Values estimated by a neural network for real and hypothetical materials (not calculations)

crystal	symmetry	theory	result
BaYb2SnO6	R3	ML-r2SCAN shifted to the HSE06 gap	direct absorption edge (α = 10 μm⁻¹) 4.84 eV
AsSb3F18	P-3, no. 147	ML-r2SCAN+rVV10	estimated band-gap deformation potential dE_g/d ln V 1.10 eV
Ca2InN	P6_3/mmc, no. 194	ML-r²SCAN	real part ε_1 of the complex permittivity for 633 nm light -0.9
Mn3Al2O9	Cm	ML-r2SCAN+U+rVV10	net magnetization 0.001 μ_B/atom
Sc2AlSbO6	Cmc2_1, no. 36	ML-r2SCAN+U	second-order elastic constant C33 237 GPa
HfCoAl	Imma, no. 74	ML-r²SCAN	mass per unit volume 9.7 g/cm3
Sc3Mg3Pd2Ge	P-62m, no. 189	ML-r²SCAN	DOS at the Fermi level (SOC included) 0.65 per eV per atom
MgCdZnO3	P21/m	ML-r2SCAN and HSE06	frequency of the highest polar LO mode 653 cm⁻¹
BaSr2(CO3)2F2	Cmcm, no. 63	ML-HSE	birefringence 0.087
CdS0.6875Se0.3125/CdS on GaAs(001)	-	ML-HSE06+SOC	estimated band gap E_g of CdS0.6875Se0.3125 1.69 eV
Sr2SiSe4	Pnma, no. 62	ML-r2SCAN+rVV10	energy separation ΔE to the next valence band 0.002 eV
LaCo3V2S8(SH)2	R-3m, no. 166	ML-r2SCAN+U	CB1–CB2 separation within the CBM spin channel 0.04 eV
Sr2SBr2	P-3m1, no. 164	ML-r2SCAN+rVV10 shifted to the HSE06 gap	Abbe number V_d 28.1
MnCoHfZn	F-43m, no. 216	ML-r²SCAN	density of states at the Fermi level 0.549 per eV per atom
Ti3Al7Si2	Immm, no. 71	ML-r²SCAN	lattice vibrational free energy at 100 K 48.5 meV per atom
Sc3Sn5	Cmmm, no. 65	ML-r²SCAN	density of states at the Fermi level 0.456 per eV per atom